{"compound": "Co2La2Cl(11-20)", "space_group": "#187", "method": "ML-r2SCAN+rVV10", "surface energy [J/m²]": 1.0}
{"compound": "In3Cu2Ca3(40-1)", "space_group": "#12", "method": "ML-DFT (r2SCAN)", "surface energy [J/m²]": 0.7}
{"compound": "C10H10CaO8S2", "space_group": "P-1", "system": "(012) surface", "method": "ML-r2SCAN+rVV10", "surface energy [J/m²]": 0.3}
{"compound": "CdSe", "space_group": "F-43m", "system": "(110) surface", "method": "ML-DFT (r2SCAN)", "surface energy [J/m²]": 0.4}
{"compound": "In2ZnSiAs4(10-1)", "space_group": "#13", "method": "ML-DFT (r2SCAN)", "surface energy [J/m²]": 0.5}
{"compound": "AlZr4N2(10-11)", "space_group": "#194", "method": "ML-DFT (r2SCAN)", "surface energy [J/m²]": 1.8}
{"compound": "TaSi3(010)", "space_group": "#21", "method": "ML-r2SCAN+rVV10", "surface energy [J/m²]": 2.2}
{"compound": "Li4O3H3I(10-1)", "space_group": "#11", "method": "ML-DFT (r2SCAN)", "surface energy [J/m²]": 0.2}